Predictions of a model fitted to DFT for possibly hypothetical materials

| formula | symmetry | method | result |
|---|---|---|---|
| Ti6IrOs4Bi | P4/nmm | ML-DFT (r2SCAN) | formation energy -0.68 eV per atom |
| Au-Ga compound Au₅Ga | P2₁/m | ML-DFT (r2SCAN) | intraband plasma frequency 6.58 eV |
| protactinium rhenium germanide (PaRe₂Ge) | Fm3̄m | ML-DFT (r2SCAN) | predicted energy band gap 0.00 eV |
| calcium aluminum oxide (Ca₂Al₂O₅) | Pmc2₁ | ML-DFT (r2SCAN) | formation energy -3.28 eV per atom |